Estimated by a model fitted to DFT

With ML-HSE, we obtain for Mn_{i}–V_{Hf} in monoclinic hafnium oxide (P21/c) a binding energy (positive if they attract) (v_Hf(-4) + Mn_i(+3) → v_Hf–Mn_i(-1)) of 5.69 eV.